Neural-network predictions for known or invented materials (not first-principles results)

With ML-r2SCAN+rVV10 with HSE06 band edges, we obtain for Se vacancy in AgZn2GaSe4 (space group I-42m) (in the growth that favours it most) (remark: further charges may be stable) a formation energy (EF = Eg/2) of 2.28 eV.

With ML-r2SCAN with HSE06 band edges, we obtain for Pm on Lu's site in Lu4Sn3O12 (space group P-1) (in the growth that favours it most) (remark: further charges may be stable) a formation energy (EF = Eg/2) of 0.10 eV.

With ML-r2SCAN with HSE06 band edges, we obtain for O on the N site in chalcopyrite Ga0.5Al0.5N (in the growth that favours it most) (remark: further charges may be stable) a formation energy (EF = Eg/2) of 0.31 eV.

Calculations on a native Se interstitial in KNaSe (space group Pnma) (in the growth that favours it most) with ML-r2SCAN+rVV10 with HSE06 band edges (remark: further charges may be stable) yield a formation energy (EF = Eg/2) of 1.19 eV.

With an ML model of the study of a defect (r2SCAN, against HSE06's band edges), we obtain for Fe on the Ge site in α-germanium(IV) nitride (remark: further charges may be stable) a defect formation enthalpy at mid-gap EF under the growth conditions most favourable to the defect of 2.03 eV.

Calculations on Er on the P site in Ga2Al2P2O9 (space group Pbam) (in the growth that favours it most) with ML-r2SCAN with HSE06 band edges (remark: further charges may be stable) yield a formation energy (EF = Eg/2) of 2.64 eV.

With ML-r2SCAN with HSE06 band edges, we obtain for C on N's site in Si3N4 (space group Fd-3m) (in the growth that favours it most) (remark: further charges may be stable) a formation energy (EF = Eg/2) of 2.43 eV.

With ML-r2SCAN with HSE06 band edges, we obtain for Na on the Ca site in ordered Ba1.5Ca0.5Si (space group Ibam) (in the growth that favours it most) (remark: further charges may be stable) a formation energy (EF = Eg/2) of 0.36 eV.

With ML-r2SCAN with HSE06 band edges, we obtain for Mg on the Zr site in scheelite zirconium orthogermanate (in the growth that favours it most) (remark: further charges may be stable) a formation energy (EF = Eg/2) of 1.33 eV.

Calculations on H at an interstitial site in Cu2CdGeTe2Se2 (space group Fmm2) (in the growth that favours it most) with ML-r2SCAN+rVV10 with HSE06 band edges (remark: further charges may be stable) yield a formation energy (EF = Eg/2) of 1.64 eV.

With ML-r2SCAN with HSE06 band edges, we obtain for Li on the Zn site in ordered Mg0.75Zn0.25O (space group Pm-3m) (in the growth that favours it most) (remark: further charges may be stable) a formation energy (EF = Eg/2) of -1.00 eV.

With ML-r2SCAN with HSE06 band edges, we obtain for a vacant Os site in osmium(IV) sulfide (OsS2) (space group Pnnm) (in the growth that favours it most) (remark: further charges may be stable) a formation energy (EF = Eg/2) of 1.43 eV.

With ML-r2SCAN with HSE06 band edges, we obtain for Fe on Ag's site in AgScSeS (space group P3m1) (in the growth that favours it most) (remark: further charges may be stable) a formation energy (EF = Eg/2) of 0.77 eV.

With ML-r2SCAN with HSE06 band edges, we obtain for N on the O site in Ba2MnO3 (space group C2/c) (in the growth that favours it most) (remark: further charges may be stable) a formation energy (EF = Eg/2) of 1.49 eV.

Calculations on Mg on Sr's site in Sr2BiScO6 (space group P21/c) (in the growth that favours it most) with ML-r2SCAN with HSE06 band edges (remark: further charges may be stable) yield a formation energy (EF = Eg/2) of 1.79 eV.

With ML-r2SCAN with HSE06 band edges, we obtain for Sn on Ga's site in CsGaS2 (space group P63/mmc) (in the growth that favours it most) (remark: further charges may be stable) a formation energy (EF = Eg/2) of 0.43 eV.